A fitted model's guesses for possibly hypothetical materials (not calculations)

ML-r2SCAN meta-GGA run on YZrAu10 in P4122 finished: electrical resistivity at 300 K = 31 μΩ-cm
ML-r2SCAN meta-GGA run on hexagonal CoAu₃ in P6̄m2 finished: electrical resistivity at 300 K = 9 μΩ-cm
ML-r2SCAN meta-GGA run on Ca2Ag3Zn2 in P-62c finished: electrical resistivity at 300 K = 18 μΩ-cm
ML-r2SCAN meta-GGA run on monoclinic CuNi₂Sn₂Ge in C2/m finished: electrical resistivity at 300 K = 11 μΩ-cm